Machine-learning estimates, not calculations

## baddeleyite-type hafnia, defect pair of an interstitial K atom and an interstitial Cu atom
surrogate HSE06 hybrid DFT results
remark: shallow levels aren't counted
transition level above valence band (+3/+2): 2.14 eV

## 4H-silicon carbide (P6$_{3}$mc, no. 186), defect pair of an interstitial F atom and a B-for-Si substitution
ML-estimated HSE06 hybrid DFT results
remark: shallow levels aren't counted
transition level below conduction band (0/-2): 0.98 eV

## monoclinic zirconium dioxide, defect pair of an O interstitial and a Sc-for-Zr substitution
estimated HSE06 hybrid DFT results
binding energy (positive if they attract) (Sc_Zr(-1) + O_i(-2) → Sc_Zr–O_i(-3)): -0.22 eV

## wurtzite beryllia, migration of the F$_\text{O}$–V$_\text{O}$ pair, triply positive
ML-estimated r2SCAN meta-GGA results
migration barrier: 1.84 eV

## rutile stannic oxide, migration of the Cd$_\text{Sn}$–V$_\text{Sn}$ pair, net charge -6
estimated HSE06 hybrid DFT results
migration barrier: 2.04 eV

## θ-aluminum oxide, migration of the P$_\text{O}$–V$_\text{O}$ pair, singly positive
ML-predicted HSE06 hybrid DFT results
migration barrier: 2.88 eV

## wurtzite gallium(III) nitride, defect pair of an interstitial H atom and an interstitial Co atom
ML-estimated HSE06 hybrid DFT results
binding energy (positive if they attract) (Co_i(+2) + H_i(+1) → Co_i–H_i(+3)): -0.75 eV

## diamond cubic silicon (Fd$\bar{3}$m, no. 227), defect pair of substitutional Zn and substitutional Sb
surrogate HSE06 hybrid DFT results
remark: shallow levels aren't counted
transition level above valence band (0/-1): 0.29 eV

## wurtzite AlN (P63mc), interstitial Cl next to interstitial Na
ML-HSE06 hybrid DFT results
binding energy (positive if they attract) (Cl_i(+1) + Na_i(+1) → Cl_i–Na_i(+2)): -0.17 eV

## HfZrO4 (Pc), P on Zr's site next to interstitial Cu, an ordered alloy
estimated HSE06 hybrid DFT results
binding energy (positive if they attract) (P_Zr(-1) + Cu_i(+1) → P_Zr–Cu_i(0)): 1.39 eV